ML-r²SCAN, of the electrons alone, at long wavelengths gives monoclinic C9 Sr4 Zn1 [P2/c] a refraction index of 2.22.

ML-HSE06 gives orthorhombic Al5 As2 P1 S3 [Pmm2] a refraction index of 2.44.

ML-r²SCAN+U and HSE06 gives tetragonal As1 Fe1 O7 Sr3 [I4mm] a refraction index of 2.00.

ML-HSE06 predicts that triclinic In7 Mg1 O32 S1 V7 [P1] has a refraction index of 1.91.

ML-HSE06 predicts that tetragonal O8 Pb1 Zr3 [I-42m] has a refraction index of 2.27.

ML-r2SCAN predicts that monoclinic Cs1 Li1 O3 Ti1 [P2/m] has a refraction index of 1.85.

ML-r²SCAN+U and HSE06 gives orthorhombic Cr1 Ga1 O4 Sr1 [Imma] a refraction index of 1.93.

ML-HSE06 gives monoclinic Al1 Ge1 O5 P1 [P2₁/c] a refraction index of 1.637.

ML-HSE06 predicts that tetragonal Ga2 O17 P2 Sr1 Ti5 [I-4] has a refraction index of 1.99.

ML-r2SCAN predicts that Ca3Ti2O7 [Cmc21] has a refraction index of 2.20.

ML-r2SCAN predicts that BaCa5Ta2B2O14 [C2] has a refraction index of 1.89.

ML-r²SCAN, of the electrons alone, at long wavelengths gives tetragonal Mg5 O1 S4 [I-4] a refraction index of 1.93.